Estimated by a model fitted to DFT

theta-Al2O3 (C2/m), S on O's site next to a vacancy of O / ML-hybrid DFT (HSE06) / binding energy (positive if they attract) (S_O(0) + v_O(0) → S_O–v_O(0)): 0.29 eV
4H-SiC (P63mc, #186), Mo-As pair (MoSi–AsSi) / estimated hybrid DFT (HSE06) / binding energy (positive if they attract) (Fermi level at mid-gap): 0.08 eV
baddeleyite (ZrO2), Li-Al pair (LiZr–AlZr) / ML-predicted hybrid DFT (HSE06) (remark: shallow levels aren't counted) / transition level above valence band (-1/-2): 1.33 eV